# Machine-learning estimates (not calculations)

[ML-DFT-r2SCAN] SbY/amorphous HfO2 interface (remark: a learned potential made the glass): rigid work of separation = 1.96 J m⁻²
[ML-HSE06 with spin–orbit coupling] Si0.75Ge0.21875Sn0.03125/Si0.0625Ge0.9375 on Si0.5Ge0.5(110) (remark: this method failed a lab check): conduction-band edge of Si0.0625Ge0.9375 above that of Si0.75Ge0.21875Sn0.03125 = 0.24 eV